Surrogate-model predictions

rhombohedral LaAlO3 (R-3c), Hf on La's site next to S on O's site by surrogate HSE06 → pairing energy (> 0 is attractive) for Fermi level at the valence band maximum -0.03 eV
ordered Hf0.5Zr0.5O2 (Pc), (W_Zr–Ta_Hf) defect complex, atomically ordered alloy by ML-predicted HSE06 (remark: shallow levels aren't counted) → charge-state transition level (-1/-3) referenced to the VBM 4.98 eV
SiO2 (P3221), H migration by the interstitial mechanism, α-quartz, charge +1 by ML-r2SCAN → migration barrier 0.51 eV
cubic O3Y2, (O_i–Zn_Y) defect complex by ML-HSE06 (remark: shallow levels aren't counted) → charge-state transition level (-1/-3) referenced to the VBM 2.48 eV
HfSiO4 (I41/amd), Nb migration by the interstitial mechanism, zircon-type, charge +2 by ML-predicted HSE06 → migration barrier 0.56 eV
monoclinic HfO2 (P2_1/c), (N_i–Sn_Hf) defect complex by ML-predicted HSE06 → pairing energy (> 0 is attractive) for (Sn_Hf-N_i)^{+2} formed from Sn_Hf^{0} + N_i^{+2} 0.3 eV
sphalerite SeZn, (H_i–Ti_Zn) defect complex by ML-predicted HSE06 (remark: shallow levels aren't counted) → charge-state transition level (+1/0) under the CBM 0.77 eV
diamond (C), (Mn_i–Ag_C) defect complex by ML-estimated HSE06 → pairing energy (> 0 is attractive) for neutral pair from neutral constituents 6.95 eV
orthorhombic F3Y, interstitial Co (Co_i) diffusion, doubly positive by surrogate r2SCAN → migration barrier 1.73 eV
YOF (R-3m), C migration by the interstitial mechanism, rhombohedral, charge 0 by ML-r2SCAN → migration barrier 1.64 eV
zinc-blende ZnS, B on Zn's site next to interstitial F by ML-predicted HSE06 (remark: shallow levels aren't counted) → charge-state transition level (+1/0) referenced to the VBM 0.2 eV
Ge-I, (Li_i–Te_Ge) defect complex by ML-HSE06 (remark: shallow levels aren't counted) → charge-state transition level (+3/+1) referenced to the VBM 0.44 eV
zinc-blende GaAs (F-43m), F on As's site next to Nb on Ga's site by ML-predicted HSE06 (remark: shallow levels aren't counted) → charge-state transition level (0/-2) under the CBM 0.06 eV
3C-SiC (F-43m), Ge on Si's site next to interstitial C by ML-HSE06 → pairing energy (> 0 is attractive) for (Ge_Si-C_i)^{+2} formed from Ge_Si^{0} + C_i^{+2} -0.13 eV
zinc-blende InP, (Ge_In–C_In) defect complex by estimated HSE06 → pairing energy (> 0 is attractive) for Fermi level at the valence band maximum -0.15 eV
α-Al2O3 (R-3c), Fe on Al's site next to Re on Al's site by estimated HSE06 → pairing energy (> 0 is attractive) for neutral pair from neutral constituents 1.42 eV
h-BN (P63/mmc), Be on B's site next to Mo on B's site by ML-estimated HSE06 → pairing energy (> 0 is attractive) for (Be_B-Mo_B)^{+1} formed from Be_B^{-1} + Mo_B^{+2} 2.13 eV
SrTiO3 (I4/mcm), Ni migration by the interstitial mechanism, tetragonal, charge 0 by ML-HSE06 → migration barrier 1.29 eV
zinc-blende AsB, interstitial Pt (Pt_i) diffusion, net charge 0 by ML-estimated HSE06 → migration barrier 1.13 eV
2H-Se2W (P6_3/mmc), (Mn_i–La_W) defect complex by ML-HSE06 → pairing energy (> 0 is attractive) for Fermi level at the valence band maximum 1.07 eV
A-La2O3, (Hf_La–As_La) defect complex by ML-estimated HSE06 → pairing energy (> 0 is attractive) for (As_La-Hf_La)^{+1} formed from As_La^{0} + Hf_La^{+1} 0.41 eV
diamond-cubic Si, interstitial Sb (Sb_i) diffusion, net charge 0 by ML-predicted HSE06 → migration barrier 0.77 eV
ceria (CeO2), (Ti_Ce–Cl_O) defect complex by estimated HSE06 → pairing energy (> 0 is attractive) for neutral pair from neutral constituents 1.41 eV
wurtzite AlN, diffusion of Al-site Mo via Al vacancies, doubly negative by ML-predicted HSE06 → migration barrier 2.94 eV
zircon-type O4SiZr, interstitial C (C_i) diffusion, net charge +4 by surrogate r2SCAN → migration barrier 1.84 eV
bixbyite In2O3 (Ia-3), (Ni_i–Mg_In) defect complex by ML-estimated HSE06 → pairing energy (> 0 is attractive) for (Mg_In-Ni_i)^{+1} formed from Mg_In^{-1} + Ni_i^{+2} 1.41 eV
monoclinic O2Zr, (Fe_i–Hf_Zr) defect complex by ML-estimated HSE06 → pairing energy (> 0 is attractive) for (Hf_Zr-Fe_i)^{+3} formed from Hf_Zr^{0} + Fe_i^{+3} 0.02 eV
rutile O2Sn, (V_Sn–Hf_Sn) defect complex by ML-HSE06 → pairing energy (> 0 is attractive) for neutral pair from neutral constituents 1.06 eV
β-Ga2O3 (C2/m), (C_i–Fe_Ga) defect complex by estimated HSE06 → pairing energy (> 0 is attractive) for (Fe_Ga-C_i)^{+2} formed from Fe_Ga^{0} + C_i^{+2} 0.04 eV
rutile GeO2 (P42/mnm), W on Ge's site next to interstitial H by surrogate HSE06 (remark: shallow levels aren't counted) → charge-state transition level (+3/+2) referenced to the VBM 2.27 eV
rutile (O2Ti), (O_Ti–Ca_Ti) defect complex by ML-predicted HSE06 (remark: shallow levels aren't counted) → charge-state transition level (-2/-3) referenced to the VBM 2.77 eV
tetragonal OSn, (Cu_i–Mn_Sn) defect complex by estimated HSE06 → pairing energy (> 0 is attractive) for (Mn_Sn-Cu_i)^{0} formed from Mn_Sn^{-1} + Cu_i^{+1} 0.64 eV